Machine-learned estimates follow: all values approximate what the named method would give, and none is a calculation or measurement. Some random noise has been added.

The surrogate r2SCAN value of the segregation energy (dopant energy at the best interface site minus that inside the semiconductor) for amorphous Al0.6Si0.4O1.7 on Si(001) with Sb on a host lattice site at the interface (remark: an idealized interface; a learned potential made the glass) is -0.3 eV.
The value we adopt for the surrogate r2SCAN interfacial dopant segregation energy of an interface between Be and SiGe(001) containing one Fe atom in an interstitial position (remark: an idealized interface) is -2.7 eV.
Applied to a single Cu interstitial at the plane of contact between TaNi2 (relaxed from COD 1522278) and SiGe(001) (remark: an idealized interface), surrogate r2SCAN gives the interface segregation energy (referenced to the dopant inside the semiconductor, negative if the best interface site attracts it) as -1.8 eV.
For the dopant segregation energy for an interstitial Cr atom where WSi2 (MoSi2 type) meets SiGe(001) (remark: an idealized interface), the surrogate r2SCAN value is -1.9 eV.
With the surrogate r2SCAN functional, the interface segregation energy (referenced to the dopant inside the semiconductor, negative if the best interface site attracts it) for an extra N atom between lattice sites placed at the YIn3 (relaxed from COD 1539399)-on-Si(110) interface (remark: an idealized interface) works out to -2.8 eV.
If you need the interface segregation energy (lowest-energy interface site minus semiconductor bulk site) for Al on a host lattice site in the interfacial region of MoNi4 (relaxed from COD 1523776)/Ge(001) (remark: an idealized interface), surrogate r2SCAN gives -0.82 eV.
